Surrogate-model predictions

When a defect pair of a vanadium interstitial defect and a nitrogen atom occupying an oxygen lattice site in baddeleyite-type hafnium dioxide is calculated with surrogate HSE06 (remark: shallow levels aren't counted), the transition level (+5/+4) above Ev is 0.82 eV.
When Au on C's site next to Ba on Si's site in 4H-SiC (P63mc) is calculated with ML-estimated HSE06, the association energy for neutral defects (energy cost of separating the pair) is 2.55 eV.